Rough figures, taken from calculations and perturbed at random

approximate HSE predicts that the vacancy–germanium complex (V_La–Ge_La) in A-type La₂O₃ (remark: the host may rearrange around Ge_La–v_La(+1); the host may rearrange around Ge_La–v_La(0); Ge_La–v_La can rearrange into a lower defect) has an ε(0/+) − Ev of 1.41 eV.
approximate HSE gives Ti on Si's site next to interstitial H in β-Si3N4 (P63/m) an ε(0/+) − Ev of 3.22 eV.
approximate HSE gives interstitial vanadium (V, which isn't a vacancy) in diamond cubic Si (Fd-3m) an ε(0/+) − Ev of 1.07 eV.
approximate HSE predicts that the vacancy–oxygen complex (V_As–O_As) in AlAs (remark: the host may rearrange around O_As–v_As(-1); O_As–v_As(-2) can rearrange into a lower defect; O_As–v_As can rearrange into a lower defect; at or just beyond a band edge in HSE06) has an ε(2−/−) − Ev of 2.27 eV.
approximate HSE predicts that interstitial O next to interstitial O in monoclinic ZrO2 (P21/c) (remark: O_i–O_i(0) is lower with its parts further apart) has an ε(0/+) − Ev of 0.98 eV.
approximate HSE gives an interstitial hydrogen atom in tetragonal SnO (remark: at or just beyond a band edge in HSE06) an ε(−/+) − Ev of 0.59 eV.
approximate HSE predicts that Y on Ca's site next to Y on Ca's site in CaF2 (Fm-3m) (remark: the host may rearrange around Y_Ca–Y_Ca(0)) has an ε(0/2+) − Ev of 8.03 eV.
approximate HSE predicts that the hydrogen–vacancy complex (Hᵢ–V_Hf) in monoclinic ordered Hf₀.₅Zr₀.₅O₂ (#7) (atomically ordered alloy) (remark: v_Hf–H_i(-5) may not be converged) has an ε(5−/3−) − Ev of 5.17 eV.
approximate HSE predicts that the oxygen–gallium complex (Oᵢ–Ga_Al) in α-Al₂O₃ (remark: the host may rearrange around Ga_Al–O_i(+2)) has an ε(+/2+) − Ev of -0.25 eV.
approximate HSE predicts that Ga on Si's site next to Mg on Si's site in 4H-SiC (P63mc) (remark: at or just beyond a band edge in HSE06) has an ε(0/+) − Ev of -0.41 eV.
approximate HSE predicts that a magnesium atom occupying an aluminum lattice site in rhombohedral perovskite LaAlO₃ has an ε(0/+) − Ev of -0.45 eV.
approximate HSE gives B on N's site next to Be on B's site in h-BN (P63/mmc) (remark: B_N–Be_B(+1) may not be converged) an ε(0/+) − Ev of 1.6 eV.
approximate HSE gives Ga on Mg's site next to Li on Mg's site in MgO (Fm-3m) an ε(2−/0) − Ev of 5.72 eV.
approximate HSE predicts that the vacancy–hafnium complex (V_O–Hf_Si) in alpha-quartz SiO₂ has an ε(−/0) − Ev of 7.4 eV.
approximate HSE gives the magnesium–calcium complex (Mg_Ga–Ca_Ga) in GaN (remark: the host may rearrange around Ca_Ga–Mg_Ga(+1)) an ε(0/+) − Ev of 0.26 eV.
approximate HSE predicts that the lithium–vacancy complex (Liᵢ–V_Ge) in Ge (remark: the atom fills the vacancy) has an ε(2−/−) − Ev of 0.43 eV.